Task: estimate the ML model of the study of adsorption in HSE06 (starting from r2SCAN's structures) result for orthorhombic Hf2CoRu2Si (112) (#63).
Answer: adsorption energy E_ads of F at the HSE06 level -2.08 eV

Task: estimate the ML-HSE result for Ca4In2O7 (P21/c).
Answer: estimated bandgap 3.50 eV

Task: estimate the ML-r²SCAN result for orthorhombic Nb3TiCu4 (170) (#65).
Answer: WF 4.24 eV

Q: What does ML-r²SCAN give for monoclinic Sr9Ca7Mg3Ga8 (#12)?
A: The elastic shear modulus is 15.7 GPa.

Task: estimate the ML-r²SCAN result for dilute-limit Mg incorporation in bismuth-V.
Answer: solution enthalpy referenced to the pure solute element -0.09 eV

Task: estimate the ML-r²SCAN result for amorphous Al76Si24 oxynitride with 21% N (remark: a learned potential made the glass).
Answer: formation energy per atom (ΔE_f) -2.62 eV per atom

Q: What does ML-HSE give for orthorhombic Sc5HfIn6 (#71)?
A: The estimated bandgap is 0.00 eV.

Task: estimate the ML-HSE result for monoclinic CsTbP4O12 (101) (#4) (from the bulk band edges) (remark: 4f levels left out).
Answer: VBM depth below vacuum 8.97 eV

Q: What does ML-r2SCAN+rVV10 with HSE06 band edges give for a cubic NaBr(100)/rhombohedral NaYS2(0001) junction?
A: The valence-band edge of NaBr above that of NaYS2 is -1.44 eV.

Q: What does ML-r2SCAN+rVV10 give for amorphous Ge35Sb37Te16Se12 (remark: a learned potential made the glass)?
A: The elastic modulus is 34.1 GPa.

Task: estimate the ML-GGA-PBEsol result for TbSm2Co2B10Mo2 (P6/mmm).
Answer: resistivity ρ at 300 K 34.9 μΩ·cm

Q: What does ML-r2SCAN+rVV10 give for hexagonal ZrH2F3 (#194)?
A: The formation energy from the elements is -2.50 eV per atom.

Q: What does ML-r²SCAN give for triclinic Tl2ZrTa2WO11 (#2)?
A: The elastic shear modulus is 68 GPa.

Task: estimate the ML-r2SCAN+rVV10 result for a NbN(100) contact to α-In2Se3 monolayer (octahedral In down).
Answer: energy per unit area to separate the interface into unrelaxed slabs 1.88 J/m2

Q: What does ML-r2SCAN with hybrid band edges give for a Ba0.9Al0.1O1.05/GaN gate stack (remark: a learned potential made the glass; this method failed a lab check)?
A: The conduction-band edge of Ba0.9Al0.1O1.05 above that of GaN is 0.92 eV.

Task: estimate the ML-r²SCAN result for monoclinic KHSeO4 (#14).
Answer: m_h* 22.1 m_e

Task: estimate the ML-HSE result for amorphous Ga23Si19Se28S30 (remark: a learned potential made the glass).
Answer: estimated gap without tail states 2.82 eV

Q: What does ML-r2SCAN+rVV10 with HSE06 band edges give for a TiN(100) contact to ZrS3 monolayer (remark: this method failed a lab check)?
A: The Schottky barrier to the conduction band is 0.15 eV.

Task: estimate the ML-r²SCAN result for the crystalline Ti3ZrC4/HfSiO4 interface, with 7 interfacial O atoms per nm² (remark: a learned potential made the glass).
Answer: work per unit area to separate the interface without relaxation 1.74 J/m2

Task: estimate the ML-r2SCAN+rVV10 result for cubic SrO(100) on a monoclinic Pd7Se2(001) substrate (remark: this method failed a lab check).
Answer: work of separation per unit area 1.21 J/m2

Task: estimate the ML-r²SCAN result for triclinic TlAl7Se16O44 (#1).
Answer: formation energy from the elements -1.44 eV per atom

Q: What does ML-r2SCAN+rVV10 give for AgAu6Zn2Ni (P4/mmm)?
A: The elastic shear modulus is 27.7 GPa.

Task: estimate the ML-r²SCAN result for the (211) surface of AlCuLi6 (Fm-3m).
Answer: surface energy σ 0.67 J/m2

Task: estimate the ML model of a learned potential result for amorphous Ga10Si16Sb24Se50.
Answer: ρ_mass 4.42 g cm⁻³

Q: What does ML-HSE06 with spin–orbit coupling give for the MgSSe (Se fraction 0.1875)/InP heterojunction on AlAs0.9375P0.0625(001) (remark: this method failed a lab check)?
A: The conduction-band edge of InP above that of MgS0.8125Se0.1875 is -0.74 eV.

Q: What does ML-GW (G0W0 from r2SCAN) give for triclinic TlBi2AuS4 (#2)?
A: The estimated bandgap is 1.54 eV.

Q: What does ML-r2SCAN with HSE06 band edges give for v(O) in triclinic Al3NbO6 (#1) (remark: further charges may be stable)?
A: The acceptor level (0/-) above E_v is 2.02 eV.

Task: estimate the ML-r²SCAN result for the interface between Sc3Si5 and 4H-SiC(000-1).
Answer: γ_int 1.30 J/m2

Q: What does ML-r²SCAN give for tetragonal NaInH4 (001) (#88)?
A: The VBM depth below vacuum is 6.64 eV.

Q: What does ML-r²SCAN give for the V3Au/HfO2 interface (remark: a learned potential made the glass)?
A: The work per unit area to separate the interface without relaxation is 2.51 J/m2.

Q: What does ML-r²SCAN give for tetragonal IrZnAu2 (100) (#123)?
A: The WF is 4.75 eV.

Task: estimate the ML-r²SCAN result for the interface between Nb6C5 and AlAs(001).
Answer: γ_int 1.36 J/m2